# A fitted model's guesses for possibly hypothetical materials (not calculations)

When the SnO2 (100)–Sn (100) interface is calculated with ML-r2SCAN+rVV10 with HSE06 band edges, the n-type Schottky barrier height is -0.66 eV.
We ran ML-r2SCAN+rVV10 with HSE06 band edges on CuAu(101) on HfO2(−111) (baddeleyite structure) and found that its n-type Schottky barrier height is 2.19 eV.
When the Sr-terminated SrHfO3 (010)–Pd (111) interface is calculated with ML-r2SCAN+rVV10 with HSE06 band edges, the n-type Schottky barrier height is 3.20 eV.
We ran ML-r2SCAN+rVV10 with HSE06 band edges on the Cu2O (111)–Zr (0001) interface and found that its n-type Schottky barrier height is 0.84 eV.
We ran ML-r2SCAN+rVV10 with HSE06 band edges on the zinc blende-type BN (110)–Cd (0001) interface and found that its n-type Schottky barrier height is 1.84 eV.
We ran ML-r2SCAN+rVV10 with HSE06 band edges on the polar orthorhombic hafnia-type ZrO2 (100)–CuZn (110) interface and found that its n-type Schottky barrier height is 1.30 eV.
We ran ML-r2SCAN+rVV10 with HSE06 band edges on Cu3Au(111) on LiCl(110) (rock salt structure) and found that its n-type Schottky barrier height is 4.08 eV.
When the ZnO (10−10)–Pd (111) interface is calculated with ML-r2SCAN+rVV10 with HSE06 band edges, the n-type Schottky barrier height is 0.67 eV.
We ran ML-r2SCAN+rVV10 with HSE06 band edges on the diamond-type C (111)–W (110) interface and found that its n-type Schottky barrier height is 4.05 eV.
We ran ML-r2SCAN+rVV10 with HSE06 band edges on the KCl (001)–Pt (111) interface and found that its n-type Schottky barrier height is 3.73 eV.
We ran ML-r2SCAN+rVV10 with HSE06 band edges on Rh(001) on Li2O(110) (antifluorite structure) and found that its n-type Schottky barrier height is 3.74 eV.
When the LaAlO3 (10−14)–Pt (001) interface is calculated with ML-r2SCAN+rVV10 with HSE06 band edges, the n-type Schottky barrier height is 2.37 eV.
We ran ML-r2SCAN+rVV10 with HSE06 band edges on Pd(001) on GaN(11−20) (wurtzite structure) and found that its n-type Schottky barrier height is 1.63 eV.
We ran ML-r2SCAN+rVV10 with HSE06 band edges on the Pb-terminated PbTiO3 (100)–W (110) interface and found that its n-type Schottky barrier height is 0.67 eV.
When CoAl(110) on KTaO3(110) (cubic perovskite structure) is calculated with ML-r2SCAN+rVV10 with HSE06 band edges, the n-type Schottky barrier height is -0.30 eV.
When Pb(001) on Hf-ended SrHfO3(101) (orthorhombic perovskite structure) is calculated with ML-r2SCAN+rVV10 with HSE06 band edges, the n-type Schottky barrier height is 2.58 eV.